These calculated values have been blurred a little, so none is exact

Q: What does approximate HSE06 hybrid DFT give for Al on B's site next to a vacancy of N in h-BN (P63/mmc) (remark: Al_B–v_N(-1) has rearranged away from the named sites)?
A: The transition level below conduction band (0/-1) is 1.56 eV.

Q: What does approximate HSE06 hybrid DFT give for Lu on Hf's site in HfO2 (Pca21)?
A: The transition level below conduction band (0/-1) is 5.21 eV.

Task: estimate the approximate HSE06 hybrid DFT result for a complex of the F interstitial and a P dopant on a C site in 4H-SiC (remark: P_C–F_i(+2) is lower with its parts further apart).
Answer: transition level below conduction band (+2/0) 3.11 eV

Q: What does approximate HSE06 hybrid DFT give for C on O's site next to Si on Ga's site in beta-Ga2O3 (C2/m) (remark: C_O–Si_Ga(+5) may not be converged)?
A: The transition level below conduction band (+5/+1) is 2 eV.

Q: What does approximate HSE06 hybrid DFT give for a complex of a N dopant on an O site and a Ca dopant on a La site in rhombohedral AlLaO$_3$?
A: The transition level below conduction band (+4/+3) is 4.51 eV.